Surrogate-model predictions for materials that may not exist (not simulated directly):

Calculations on monoclinic TiGaCdLaO$_6$ [Pc] with ML-HSE yield an estimated band gap of 4.63 eV.
Calculations on monoclinic Mn$_4$CaO$_8$ [P2$_1$/c] with ML-HSE yield an estimated band gap of 2.50 eV.